{"compound": "monoclinic AgInTeSe", "space_group": "Cc", "system": "chlorine substituting for selenium", "method": "ML-HSE06 hybrid DFT", "remark": "further charges may be stable", "(0/+) thermodynamic transition level above the valence band edge [eV]": 0.94}
{"compound": "orthorhombic CaGa4Se7", "space_group": "Pmn21", "system": "selenium on the gallium site", "method": "ML-r2SCAN with HSE06 band edges", "remark": "further charges may be stable", "(0/+) thermodynamic transition level above the valence band edge [eV]": 0.95}
{"compound": "Ga3AlP4", "space_group": "P-43m", "system": "Si on Ga's site", "method": "ML-DD-RSH-CAM", "remark": "further charges may be stable", "(0/+) thermodynamic transition level above the valence band edge [eV]": 2.35}
{"compound": "monoclinic Cu2SiS3", "space_group": "Cc", "system": "sulfur on the copper site", "method": "ML-HSE06 hybrid DFT", "remark": "further charges may be stable", "(0/+) thermodynamic transition level above the valence band edge [eV]": 0.35}
{"compound": "In2GaAlP4", "space_group": "P-1", "system": "P on Al's site", "method": "ML-HSE06 hybrid DFT", "remark": "further charges may be stable", "(0/+) thermodynamic transition level above the valence band edge [eV]": 1.25}
{"compound": "cubic Ca6HfO8", "space_group": "Fm-3m", "system": "europium substituting for calcium", "method": "ML-HSE06 hybrid DFT", "remark": "further charges may be stable", "(0/+) thermodynamic transition level above the valence band edge [eV]": 3.34}
{"compound": "rhombohedral Ba3ZnPtO6", "space_group": "R-3c", "system": "carbon substituting for oxygen", "method": "ML-HSE06 hybrid DFT", "remark": "further charges may be stable", "(0/+) thermodynamic transition level above the valence band edge [eV]": 1.46}
{"compound": "K6Na3GaSb4", "space_group": "P63/mmc", "system": "Mg on Ga's site", "method": "ML-r2SCAN+rVV10 with HSE06 band edges", "remark": "further charges may be stable", "(0/+) thermodynamic transition level above the valence band edge [eV]": 0.16}
{"compound": "BaGe2P2", "space_group": "P42mc", "system": "Te on P's site", "method": "ML-DD-RSH-CAM", "remark": "further charges may be stable", "(0/+) thermodynamic transition level above the valence band edge [eV]": 1.19}
{"compound": "rhombohedral ZnIn2Ga2P4Se", "space_group": "R3m", "system": "silicon substituting for gallium", "method": "ML-DD-RSH-CAM", "remark": "further charges may be stable", "(0/+) thermodynamic transition level above the valence band edge [eV]": 1.76}
{"compound": "monoclinic ordered ZnSnAs0.5P1.5", "space_group": "C2", "system": "vanadium substituting for zinc", "method": "ML-HSE06 hybrid DFT", "remark": "further charges may be stable", "(0/+) thermodynamic transition level above the valence band edge [eV]": 0.80}
{"compound": "monoclinic Hf2Ir2BiSb", "space_group": "Pm", "system": "iridium self-interstitial", "method": "ML-r2SCAN+rVV10 with HSE06 band edges", "remark": "further charges may be stable", "(0/+) thermodynamic transition level above the valence band edge [eV]": 0.42}
{"compound": "orthorhombic Ga2AlN3", "space_group": "Imm2", "system": "nitrogen on the aluminum site", "method": "ML-DD-RSH-CAM", "remark": "further charges may be stable", "(0/+) thermodynamic transition level above the valence band edge [eV]": 2.71}
{"compound": "tetragonal ordered CuIn0.5Al0.5S2", "space_group": "I-4", "system": "manganese substituting for indium", "method": "ML-HSE06 hybrid DFT", "remark": "further charges may be stable", "(0/+) thermodynamic transition level above the valence band edge [eV]": 0.01}
{"compound": "tetragonal AgZn2AlO4", "space_group": "I-42m", "system": "hydrogen at an interstitial site", "method": "ML-r2SCAN with HSE06 band edges", "remark": "further charges may be stable", "(0/+) thermodynamic transition level above the valence band edge [eV]": 2.09}
{"compound": "triclinic C10H11NO2", "space_group": "P-1", "system": "carbon self-interstitial", "method": "ML-HSE06 hybrid DFT", "remark": "further charges may be stable", "(0/+) thermodynamic transition level above the valence band edge [eV]": 1.26}
{"compound": "hexagonal Tb3MnSiSe7", "space_group": "P63", "system": "cobalt substituting for manganese", "method": "ML-DD-RSH-CAM", "remark": "further charges may be stable; 4f levels left out", "(0/+) thermodynamic transition level above the valence band edge [eV]": 0.55}
{"compound": "tetragonal SrCa2Mg3B4N8", "space_group": "P4212", "system": "calcium self-interstitial", "method": "ML-DD-RSH-CAM", "remark": "further charges may be stable", "(0/+) thermodynamic transition level above the valence band edge [eV]": 4.24}
{"compound": "titanite-type CaAlTaO5", "system": "gallium substituting for aluminum", "method": "ML-DD-RSH-CAM", "remark": "further charges may be stable", "(0/+) thermodynamic transition level above the valence band edge [eV]": 1.88}
{"compound": "NaSiS2", "space_group": "P2/m", "system": "Te on Si's site", "method": "ML-HSE06 hybrid DFT", "remark": "further charges may be stable", "(0/+) thermodynamic transition level above the valence band edge [eV]": 0.93}
{"compound": "monoclinic ordered In0.75Al0.25N", "space_group": "Cm", "system": "silicon substituting for aluminum", "method": "ML-r2SCAN with HSE06 band edges", "remark": "further charges may be stable", "(0/+) thermodynamic transition level above the valence band edge [eV]": 1.39}
{"compound": "RaC2O2N2", "space_group": "R3c", "system": "S on N's site", "method": "ML-HSE06 hybrid DFT", "remark": "further charges may be stable", "(0/+) thermodynamic transition level above the valence band edge [eV]": 3.76}
{"compound": "orthorhombic Co2ZnSnS4", "space_group": "Pmn21", "system": "tantalum substituting for tin", "method": "ML-r2SCAN with HSE06 band edges", "remark": "further charges may be stable", "(0/+) thermodynamic transition level above the valence band edge [eV]": 1.30}
{"compound": "cubic tungsten dinitride (WN2)", "space_group": "Fd-3m", "system": "hydrogen at an interstitial site", "method": "ML-HSE06 hybrid DFT", "remark": "further charges may be stable", "(0/+) thermodynamic transition level above the valence band edge [eV]": 1.40}